Machine-learning estimates for materials that may not exist:

ML-r2SCAN+rVV10 run on BiSeBr [P3m1] finished: mean electron mass = 0.273 electron masses